These calculated values have been blurred a little, so none is exact

Formula  Space group  Case  Functional  Remark  Result
rutile SnO<sub>2</sub>  -  Si-on-Sn substitution (Si<sub>Sn</sub>)  approximate HSE06  -  transition level above valence band (+1/0) 0.83 eV
4H-SiC  -  C self-interstitial neighboring a Ti-on-Si substitution (C<sub>i</sub>–Ti<sub>Si</sub>)  approximate HSE06  -  transition level above valence band (-1/-2) 2.7 eV
diamond (C)  -  substitutional N impurity neighboring a substitutional Al impurity (N<sub>C</sub>–Al<sub>C</sub>)  approximate HSE06  -  transition level above valence band (+1/0) 0.01 eV
w-AlN  -  Li-on-Al substitution neighboring a C-on-N substitution (Li<sub>Al</sub>–C<sub>N</sub>)  approximate HSE06  C_N–Li_Al(+5) can rearrange into a lower defect; C_N–Li_Al(+5) may not be converged; C_N–Li_Al(+4) can rearrange into a lower defect; C_N–Li_Al(+4) may not be converged; C_N–Li_Al can rearrange into a lower defect  transition level above valence band (+5/+4) 0.55 eV
ZrSiO4  I41/amd  Al on Si's site next to La on Zr's site  approximate HSE06  -  transition level above valence band (-1/-2) 0.6 eV
Cu2O  Pn-3m  Mg on Cu's site next to Zn on Cu's site  approximate HSE06  the host may rearrange around Mg_Cu–Zn_Cu(0); the host may rearrange around Mg_Cu–Zn_Cu(-1); at or just beyond a band edge in HSE06  transition level above valence band (0/-1) 1.75 eV
cubic Sc<sub>2</sub>O<sub>3</sub>  Ia-3  F-on-O substitution neighboring a F-on-O substitution (F<sub>O</sub>–F<sub>O</sub>)  approximate HSE06  -  transition level above valence band (0/-1) 5.51 eV
wurtzite GaN  P6<sub>3</sub>mc  vacancy on the Ga sublattice neighboring a F-on-N substitution (V<sub>Ga</sub>–F<sub>N</sub>)  approximate HSE06  -  transition level above valence band (+2/+1) 0.49 eV
A-type La<sub>2</sub>O<sub>3</sub>  -  Al-on-La substitution neighboring an Al-on-La substitution (Al<sub>La</sub>–Al<sub>La</sub>)  approximate HSE06  some electrons of Al_La–Al_La(-2) may be the host's own  transition level above valence band (0/-2) 5.2 eV
romarchite (SnO)  -  N-on-O substitution neighboring an In-on-Sn substitution (N<sub>O</sub>–In<sub>Sn</sub>)  approximate HSE06  -  transition level above valence band (0/-1) -0.05 eV
alpha-Al2O3  R-3c  C on O's site next to Hf on Al's site  approximate HSE06  C_O–Hf_Al(+4) may not be converged; the host may rearrange around C_O–Hf_Al(+4)  transition level above valence band (+4/+3) 1.94 eV
monoclinic ZrO<sub>2</sub>  P2<sub>1</sub>/c  interstitial F atom neighboring a N-on-O substitution (F<sub>i</sub>–N<sub>O</sub>)  approximate HSE06  N_O–F_i(+4) can rearrange into a lower defect; the host may rearrange around N_O–F_i(+4); N_O–F_i(+3) can rearrange into a lower defect; the host may rearrange around N_O–F_i(+3); N_O–F_i can rearrange into a lower defect  transition level above valence band (+4/+3) 0.55 eV